Estimated by a model fitted to DFT

- tetragonal MnPt(101)/hexagonal LiPd(0001) interface: ML-predicted r2SCAN+rVV10 work of separation 3.45 J/m²